formula	symmetry	functional	result
intermetallic CaThTa	Pmn2_1	ML-r²SCAN	interband part of Im ε(ω) at a photon energy of 5 eV 5.34
Ag2MgFeSi5O13	P-1	ML-r²SCAN	ferromagnetic stabilization energy relative to the lowest competing magnetic order 0 meV per magnetic atom
NiReO3 (nickel rhenium oxide)	Pnma	ML-r²SCAN	sum of IR intensities 3571 km/mol
intermetallic Y6AgAl5	Cmmm	ML-r²SCAN	interband part of Im ε(ω) at a photon energy of 1.25 eV 30.2
Ca3Ge2Sc2	P2_1/m	ML-r2SCAN+rVV10	Re(ε) at 633 nm 5.9
Fe2AlCrO6 (iron aluminum chromium oxide)	R3	ML-r2SCAN+U and HSE06	maximum e_31,f of a clamped film 0.54 C/m²
intermetallic Be3FeCo4	C2/m	ML-r²SCAN	universal anisotropy index A^U 0.66
Sr5AuS2 (strontium gold sulfide)	I4/mcm	ML-r²SCAN	cohesive energy with SOC 3.67 eV atom⁻¹